Task: estimate the ML-r2SCAN+rVV10 result for the tetragonal InGaAs2 (112) [zincblende (110)]/tetragonal TaO2 (100) interface (remark: this method failed a lab check).
Answer: ideal work of separation 0.80 J m-2

Q: What does ML-r2SCAN meta-GGA give for rhombohedral Ba2Mg10Sn6GeAu5 [R-3m, no. 166]?
A: The K_0 is 56 GPa.

Q: What does ML-r2SCAN+rVV10 with HSE06 band edges give for K on Ra's site in Ra3Ge4P6 [P21/m] (remark: further charges may be stable)?
A: The E(0/-) - E_VBM is 0.05 eV.

Q: What does ML-r2SCAN meta-GGA give for a Re3In/a-HfO2 gate stack (remark: a learned potential made the glass; this method failed a lab check)?
A: The effective work function of the metal on the dielectric is 4.11 eV.

Q: What does ML-r2SCAN with HSE06 band edges give for F(O) in triclinic NbBi2SeO7 [P-1, no. 2] (under the most favorable growth conditions for the defect) (remark: further charges may be stable)?
A: The defect formation enthalpy with the Fermi energy at midgap is 0.26 eV.

Q: What does ML-DFT (PBEsol) give for rhombohedral TiAgB (titanium silver boride) [R3m, no. 160]?
A: The formation enthalpy is -0.49 eV/atom.

Q: What does ML-r2SCAN with HSE06 band edges give for the diamond (111)–Pb interface (remark: this method failed a lab check)?
A: The electron injection barrier is 4.08 eV.

Task: estimate the ML-r2SCAN+rVV10 with HSE06 band edges result for the β′-NbRu (101)/rhombohedral KSmS2 (0001) interface (remark: this method failed a lab check; 4f levels left out).
Answer: electron injection barrier 2.77 eV